Rough figures, taken from calculations and perturbed at random

At the approximate HSE06 level, the vacancy–scandium complex (V$_{O}$–Sc$_{Hf}$) in polar orthorhombic HfO$_2$ in No. 29 shows a transition level above valence band (-1/-3) of 5.38 eV.

According to approximate HSE06, the hydrogen–silicon complex (H$_{i}$–Si$_{Al}$) in α-Al$_2$O$_3$ (remark: Si_Al–H_i(-2) has rearranged away from the named sites) has a transition level above valence band (-1/-2) of 6.74 eV.